Crystal, Symmetry, Method, Bulk resistivity at room temperature [μΩ cm]
CaAuIn3, No. 107, ML-r²SCAN, 15.2
Zr2Ir, No. 140, ML-r²SCAN, 95
Hf2Nb2Ga4Co, P4/mmm, ML-r²SCAN, 32.5
Pt2Au3, No. 164, ML-PBEsol, 5.9
Nb3Si, No. 82, ML-r²SCAN, 207
LaPt5Hg2, No. 71, ML-r²SCAN, 24.9
Mo2N2B, No. 139, ML-r²SCAN, 17.8
MgMnFeCo4Al, No. 123, ML-r²SCAN, 21.9
Dy2CoGe2, No. 12, ML-r²SCAN, 88
MgCu2Ge, No. 63, ML-PBEsol, 10.9
CaHfTa3N6, P-6m2, ML-r²SCAN, 113
Co5Al, No. 189, ML-r²SCAN, 11.0